ordered BaAl1.5Ga2.5As2F23 [Pnnm] by ML-r2SCAN+rVV10 -> atomization energy per atom 4.35 eV per atom
Cs4TaTl2In2Cl13 [I4] by ML-r2SCAN+rVV10 -> atomization energy per atom 3.50 eV per atom
HfZnSi2 [P2/m] by ML-r²SCAN -> atomization energy per atom 4.61 eV per atom
Nb5TcGe4 [P4/m] by ML-r²SCAN -> atomization energy per atom 5.86 eV per atom
TlAgZnBeS4 [I-4] by ML-r2SCAN+rVV10 -> atomization energy per atom 3.52 eV per atom
La3YMgZn3 [P-4m2] by ML-r²SCAN -> atomization energy per atom 2.99 eV per atom
Ca16Cd15PdO16Se16 [P1] by ML-r²SCAN -> atomization energy per atom 4.05 eV per atom
Y6PtPd5 [Cmmm] by ML-r²SCAN -> atomization energy per atom 5.19 eV per atom
Zr2U3Sn4BC5 [P4/mmm] by ML-r²SCAN -> atomization energy per atom 6.15 eV per atom
Cs2BaI4 [C2/m] by ML-r2SCAN+rVV10 -> atomization energy per atom 3.21 eV per atom
Sr3Sc2Bi4 [C2/m] by ML-r2SCAN+rVV10 -> atomization energy per atom 3.63 eV per atom
Nb2Zn2In [Cmmm] by ML-r²SCAN -> atomization energy per atom 3.76 eV per atom
Cs2AgO(NO3) [Pca21] by ML-r²SCAN -> atomization energy per atom 3.52 eV per atom
AlFe2Sb12RuAu2 [P21/c] by ML-r²SCAN -> atomization energy per atom 3.21 eV per atom
LaAg2Mn [Pnma] by ML-r²SCAN -> atomization energy per atom 3.44 eV per atom
Ba7Ga4Ge9 [Fmm2] by ML-r²SCAN -> atomization energy per atom 3.66 eV per atom
In14Ag7SnPt6 [P4/mmm] by ML-r²SCAN -> atomization energy per atom 3.50 eV per atom
PCu4Al7 [P-1] by ML-r²SCAN -> atomization energy per atom 3.85 eV per atom
K3La3Sb4 [Pbcn] by ML-r²SCAN -> atomization energy per atom 3.55 eV per atom
ordered Ba0.5Sr0.5Si2 [Pnma] by ML-r²SCAN -> atomization energy per atom 4.16 eV per atom
AlZnCu28Ir2 [P4/mmm] by ML-r²SCAN -> atomization energy per atom 4.03 eV per atom
Sr2AgCd [P2_1/m] by ML-r²SCAN -> atomization energy per atom 2.13 eV per atom
LuNbO4 [P2/c] by ML-r²SCAN -> atomization energy per atom 7.08 eV per atom
LaMgH5 [Cmcm] by ML-r²SCAN -> atomization energy per atom 2.99 eV per atom
NbNi2La [P4/mmm] by ML-r²SCAN -> atomization energy per atom 5.09 eV per atom
NaFeGaH6 [P312] by ML-r²SCAN -> atomization energy per atom 2.64 eV per atom
EuHfGa3Ni5Te5Au [P4mm] by ML-r²SCAN -> atomization energy per atom 3.93 eV per atom
TaIn6Ni15Sb6 [P-1] by ML-r²SCAN -> atomization energy per atom 4.01 eV per atom
BaHfN2 [I-42d] by ML-r²SCAN -> atomization energy per atom 6.01 eV per atom
Sc16CrAl47 [I4/mmm] by ML-r²SCAN -> atomization energy per atom 4.16 eV per atom
Sc12Ta9AlC17 [C2/m] by ML-r²SCAN -> atomization energy per atom 7.27 eV per atom
Sr8Sn3Bi18Pd2 [P2_1/c] by ML-r2SCAN+rVV10 -> atomization energy per atom 3.16 eV per atom